Machine-learning estimates, not calculations

Compound & Method & Remark & Interfacial work of separation [J m-2] \\
\hline
I4$_1$/amd Mo$_2$N(001) deposited on I4/mcm CoSn$_2$(110) & estimated r²SCAN+rVV10 & - & 2.1 \\
Fm$\bar{3}$m ErAs(100) deposited on R$\bar{3}$c CaCO$_3$(10$\bar{1}$4) & estimated r²SCAN+rVV10 & this method failed a lab check: work of separation & 0.7 \\
I41/amd WB(001) on C2/m Ni3Sn4(20-1) & estimated r²SCAN+rVV10 & - & 2.9 \\
I4/mmm Mn$_2$Au(001) deposited on Pm$\bar{3}$n Nb$_3$Ge(100) & estimated r²SCAN+rVV10 & - & 3.6 \\
P4/mmm MnGa(001) on R-3c Ni3C(10-14) & estimated r²SCAN+rVV10 & - & 4.3 \\
P2/c YTaO$_4$(010) deposited on P$\bar{3}$m1 Pr$_2$O$_3$(0001) & estimated r²SCAN+rVV10 & - & 1.5 \\
Pm$\bar{3}$m Pd$_3$Sn(111) deposited on Fd$\bar{3}$m LaPt$_2$(111) & estimated r²SCAN+rVV10 & - & 2.9 \\
In$_2$O$_3$(11$\bar{2}$0) (corundum structure)–Zr(0001) interface & estimated r²SCAN+rVV10 & this method failed a lab check: a work of adhesion's change between two substrates & 5.1 \\
Cmcm SrSn(010) deposited on Pm$\bar{3}$m ScAl$_3$(111) & estimated r²SCAN+rVV10 & - & 1.1 \\
Fd$\bar{3}$m MgCu$_2$(100) deposited on Im$\bar{3}$m Cr(100) & estimated r²SCAN+rVV10 & - & 3.2 \\
Pm$\bar{3}$m PdCu$_3$(100) deposited on Im$\bar{3}$m Ta(110) & estimated r²SCAN+rVV10 & - & 4.4 \\
P4$_2$/nmc ZrO$_2$(100) deposited on F$\bar{4}$3m BeS(100) & estimated r²SCAN+rVV10 & - & 1.5 \\
Fd$\bar{3}$m ZrW$_2$(111) deposited on C2/m NbTe$_2$(20$\bar{1}$) & estimated r²SCAN+rVV10 & - & 2.4 \\
Pmmn Ag$_3$Sn(001) deposited on P$\bar{6}$m2 LiPd(10$\bar{1}$1) & estimated r²SCAN+rVV10 & - & 2.1 \\
Pnma PdGe(011) deposited on Pbam PbZrO$_3$(011) & estimated r²SCAN+rVV10 & this method failed a lab check: work of separation & 1.2 \\
Fm$\bar{3}$m HgPo(100) deposited on F$\bar{4}$3m YNiSb(110) & estimated r²SCAN+rVV10 & this method failed a lab check: work of separation & 1.7 \\
I4/mmm TiAl$_3$(001) deposited on R$\bar{3}$m KLaO$_2$(0001) & estimated r²SCAN+rVV10 & this method failed a lab check: work of separation & 0.6 \\
Pa$\bar{3}$ CuS$_2$(110) deposited on P6/mmm HfB$_2$(0001) & estimated r²SCAN+rVV10 & - & 4.9 \\
YAlO$_3$(010) (orthorhombic perovskite type)–Ni(111) interface & estimated r²SCAN+rVV10 & this method failed a lab check: a work of adhesion's change between two substrates & 2.1 \\
Pnma Ru$_4$Si$_3$(001) deposited on R3m InSe(0001) & estimated r²SCAN+rVV10 & this method failed a lab check: work of separation & 0.7 \\
YAlO$_3$(001) (orthorhombic perovskite type)–Co(0001) interface & estimated r²SCAN+rVV10 & this method failed a lab check: a work of adhesion's change between two substrates & 1.6 \\
R$\bar{3}$ ZnPtF$_6$(01$\bar{1}$2) deposited on P6$_3$mc AlN(11$\bar{2}$0) & estimated r²SCAN+rVV10 & - & 2 \\
Pm$\bar{3}$m Cu$_3$Au(110) deposited on I4$_1$/a SrMoO$_4$(001) & estimated r²SCAN+rVV10 & this method failed a lab check: work of separation & 0.9 \\
RuB$_2$(210) (ruthenium diboride type)–Pt(001) interface & estimated r²SCAN+rVV10 & this method has passed no lab check, and failed one on pairs that react & 4.4 \\
P4/mmm TaRu(101) deposited on P6$_3$/mmc Re(10$\bar{1}$0) & estimated r²SCAN+rVV10 & - & 5.3 \\
RbLaS2(10-14) [R-3m] covered by YNiSb(110) [F-43m] & estimated r²SCAN+rVV10 & - & 0.9 \\
P4/mmm MnPd(110) on Pm-3n Cr3Si(110) & estimated r²SCAN+rVV10 & - & 4.2 \\
Fm$\bar{3}$m Co$_2$FeSi(100) deposited on Fm$\bar{3}$m NaCl(100) & estimated r²SCAN+rVV10 & this method failed a lab check: work of separation & 1 \\
I41/amd TiO2(101) on R-3m NaN3(01-12) & estimated r²SCAN+rVV10 & - & 0.6 \\
P$\bar{3}$m1 Nd$_2$O$_2$Se(0001) deposited on P6$_3$mc InN(0001)A & estimated r²SCAN+rVV10 & - & 1.8 \\
Pm-3m SmRh(100) on Im-3m Mo(110) & estimated r²SCAN+rVV10 & - & 4.5 \\
I4$_1$/amd HfSiO$_4$(101) deposited on P4/nbm BaAl$_2$Te$_4$(100) & estimated r²SCAN+rVV10 & - & 0.4 \\